Machine-learning estimates, not calculations

Q: What does surrogate HSE06 give for the Ta_Ga-V_Ga pair carrying total charge -4 in GaN (wurtzite)?
A: The migration energy is 2.4 eV.

Task: estimate the ML-HSE06 result for Si migration by the interstitial mechanism in GaP (F-43m) (zinc-blende, charge 0).
Answer: migration barrier 0.79 eV

Q: What does surrogate r2SCAN give for Al migration by the interstitial mechanism in ZrO2 (P21/c) (monoclinic, charge +3)?
A: The activation energy for migration is 2.17 eV.

Q: What does surrogate r2SCAN give for O(Ni) diffusing via V(Ni) in NiSi (Pnma) (orthorhombic)?
A: The energy barrier for diffusion (excluding formation) is 2.12 eV.

Task: estimate the estimated r2SCAN result for the +2 state of interstitial N in AlAs (zinc-blende).
Answer: activation energy for migration 1.54 eV

Q: What does ML-predicted HSE06 give for Cu(i) carrying total charge -1 in BN (P63/mmc) (hexagonal)?
A: The activation energy for migration is 0.15 eV.

Q: What does ML-estimated r2SCAN give for the P_Rh–V_Rh complex in Rh (Fm-3m) (fcc)?
A: The activation energy for migration is 1.19 eV.

Task: estimate the estimated r2SCAN result for interstitially diffusing F in charge state +1 in tetragonal SrTiO3.
Answer: kinetic barrier to long-range diffusion 1.68 eV

Q: What does ML-estimated r2SCAN give for Ti on interstitial sites in the +2 charge state in zinc-blende GaSb?
A: The migration enthalpy is 1.22 eV.

Task: estimate the surrogate r2SCAN result for W_i with charge +2 in β-Ga2O3.
Answer: diffusion barrier 1.19 eV

Task: estimate the ML-r2SCAN result for substitutional Te on the F sublattice diffusing with a F vacancy in charge state -2 in fluorite CaF2.
Answer: rate-limiting migration barrier 3.34 eV

Task: estimate the estimated HSE06 result for Be migration by the interstitial mechanism in CdTe (F-43m) (zinc-blende, charge 0).
Answer: activation energy for migration 0.68 eV

Q: What does estimated HSE06 give for Mn hopping via vacancies in SiC (P63mc) (4H, on C's site, paired with a vacancy of C, charge 0)?
A: The diffusion barrier is 4.2 eV.

Q: What does ML-HSE06 give for vanadium diffusing interstitially in rutile titanium dioxide (q=+3)?
A: The migration barrier is 0.97 eV.

Task: estimate the ML-r2SCAN result for diffusing Sb interstitials with charge +5 in Sc2O3 (bixbyite).
Answer: kinetic barrier to long-range diffusion 2.4 eV

Task: estimate the estimated r2SCAN result for zinc migration by the interstitial mechanism in C (Fd-3m) (diamond-cubic, charge 0).
Answer: activation energy for migration 2.67 eV

Task: estimate the estimated r2SCAN result for interstitial phosphorus diffusion in WSe2 (P63/mmc) (bulk 2H, charge -1).
Answer: energy barrier for diffusion (excluding formation) 1.23 eV

Task: estimate the ML-estimated r2SCAN result for the S_Ni–V_Ni complex in fluorite-type NiSi2.
Answer: migration energy 2.65 eV

Q: What does estimated r2SCAN give for interstitial bromine diffusion in MgO (Fm-3m) (rock-salt, charge +3)?
A: The migration barrier is 2.33 eV.

Q: What does surrogate HSE06 give for diffusing Hf interstitials with charge +2 in InGaAs2 (P-4m2) (ordered zinc-blende)?
A: The migration barrier is 1.23 eV.

Q: What does ML-estimated r2SCAN give for the +2 state of the interstitial Ta atom in SnO2 (rutile)?
A: The rate-limiting migration barrier is 1.6 eV.

Task: estimate the ML-HSE06 result for C(i) in charge state 0 in bixbyite In2O3.
Answer: hopping barrier for long-range diffusion 2.22 eV

Task: estimate the surrogate HSE06 result for interstitial W atoms, q = +4 in Al2O3 (corundum).
Answer: migration barrier 4.17 eV

Task: estimate the ML-predicted r2SCAN result for Zn interstitial [+2] in Si3N4 (P63/m) (β-phase).
Answer: long-range migration barrier 0.05 eV